Surrogate-model predictions

Si2N2O(010) on a Ca2Si(100) substrate was studied in surrogate r²SCAN+rVV10, where its interfacial work of separation equals 2.54 J/m².

Within surrogate r²SCAN+rVV10, AuSn4(010) on a LaRh2(111) substrate is found to have an interfacial work of separation of 2.77 J/m².

Within surrogate r²SCAN+rVV10, Lu(0001) on a NdN(100) substrate (remark: this method failed a lab check: work of separation) is found to have an interfacial work of separation of 1.97 J/m².

Within surrogate r²SCAN+rVV10, Fm-3m SrO(100) on I-42d MgGeP2(001) is found to have an interfacial work of separation of 0.7 J/m².

hexagonal Co(0001) on a Ta4AlC3(0001) substrate was studied in surrogate r²SCAN+rVV10, where its interfacial work of separation equals 5.06 J/m².

Co2Si(100) on an YCuO2(10-10) substrate was studied in surrogate r²SCAN+rVV10 (remark: this method failed a lab check: work of separation), where its interfacial work of separation equals 1.73 J/m².

Nb(110) on a NdMg2(100) substrate was studied in surrogate r²SCAN+rVV10, where its interfacial work of separation equals 2.56 J/m².

Ru2Si(001) on a BaO(100) substrate was studied in surrogate r²SCAN+rVV10 (remark: this method failed a lab check: work of separation), where its interfacial work of separation equals 1.49 J/m².